Calculated results with some random noise added

[approximate DFT-r2SCAN] germanium, helium diffusing interstitially, q = 0: E_m (3D) = 0.8 eV
[approximate DFT-HSE06] yttrium aluminum garnet in Ia-3d, tin diffusing interstitially, garnet, q = +2: E_m (3D) = 0.79 eV
[approximate DFT-r2SCAN] zinc sulphide in F-43m, calcium diffusing interstitially, zinc-blende, q = +2: E_m (3D) = 0.75 eV
[approximate DFT-r2SCAN] WSe2 in P63/mmc, Mo migration by the interstitial mechanism, bulk 2H, charge +2, unpaired electrons: 4 (remark: r2SCAN's barrier changed by -0.13 eV from the smaller supercell to the larger, so it may not be converged in the cell's size): energy barrier for migration within the (0 0 1) plane = 1.2 eV
[approximate DFT-r2SCAN] aluminum arsenide, migration of the Ga_{Al}–V_{Al} pair, q = -3: E_m (3D) = 2.18 eV
[approximate DFT-r2SCAN] gallium(III) nitride, migration of the Ge_{Ga}–V_{Ga} pair, q = -2: energy barrier for migration within the (0 0 1) plane = 2.75 eV
[approximate DFT-r2SCAN] yttria in Ia-3, chlorine diffusing interstitially, bixbyite, q = +1: E_m (3D) = 1.72 eV
[approximate DFT-r2SCAN] zinc(II) selenide, migration of the Mg_{Zn}–V_{Zn} pair, q = -2: E_m (3D) = 1.06 eV
[approximate DFT-r2SCAN] gallium(III) phosphide, silicon diffusing interstitially, q = +2: E_m (3D) = 0.95 eV
[approximate DFT-r2SCAN] zirconium dioxide in P21/c, manganese diffusing interstitially, monoclinic, q = +3, unpaired electrons: 4: [1 0 1] migration barrier = 2.5 eV
[approximate DFT-r2SCAN] carbon in Fd-3m, titanium diffusing interstitially, diamond-cubic, q = 0: E_m (3D) = 1.62 eV
[approximate DFT-r2SCAN] disilicon dinitride oxide in Cmc21, tin diffusing interstitially, orthorhombic, q = 0: [0 0 1] migration barrier = 1.4 eV
[approximate DFT-HSE06] hafnia in P21/c, beryllium diffusing interstitially, monoclinic, q = +2: [0 0 1] migration barrier = 0.35 eV
[approximate DFT-r2SCAN] nickel, migration of the Zn_{Ni}–V_{Ni} pair: E_m (3D) = 1.02 eV
[approximate DFT-r2SCAN] elemental silver, migration of the W_{Ag}–V_{Ag} pair (remark: The lowest form has the vacancy as far from the guest as the definition allows, so they may repel, and be kept together only by the definition): E_m (3D) = 0.66 eV
[approximate DFT-r2SCAN] TiO2 in P42/mnm, Ga migration by the vacancy mechanism, rutile, on Ti's site, paired with a vacancy of Ti, charge -5 (remark: The guest and the vacancy have formal charges of one sign, so they may repel, and be kept together only by the definition): energy barrier for migration within the (0 0 1) plane = 1.62 eV
[approximate DFT-r2SCAN] yttrium oxyfluoride in R-3m, ruthenium diffusing interstitially, rhombohedral, q = +1, unpaired electrons: 1 (remark: The lowest form's or the saddle's largest moves, in the smaller cell and then in HSE06, add up to over 0.8 Å, so HSE06's value is less sure): energy barrier for migration within the (0 0 1) plane = 3.27 eV
[approximate DFT-r2SCAN] scandia in Ia-3, platinum diffusing interstitially, bixbyite, q = +2: E_m (3D) = 1.49 eV
[approximate DFT-r2SCAN] lithium tantalate in R3c, platinum diffusing interstitially, rhombohedral, q = 0: [2 1 1] migration barrier = 1.03 eV
[approximate DFT-r2SCAN] rhodium metal, migration of the Ta_{Rh}–V_{Rh} pair: E_m (3D) = 1.85 eV
[approximate DFT-r2SCAN] zinc telluride, migration of the Cu_{Zn}–V_{Zn} pair, q = -3 (remark: The guest and the vacancy have formal charges of one sign, so they may repel, and be kept together only by the definition): E_m (3D) = 1.62 eV
[approximate DFT-r2SCAN] IGZO in P2/m, germanium diffusing interstitially, ordered crystalline, q = +2: [0 1 0] migration barrier = 1.01 eV
[approximate DFT-r2SCAN] silicon nitride in P63/m, argon diffusing interstitially, β-phase, q = 0: [0 0 1] migration barrier = 0.23 eV
[approximate DFT-r2SCAN] BAs in F-43m, Zn migration by the interstitial mechanism, zinc-blende, charge +2: E_m (3D) = 1.64 eV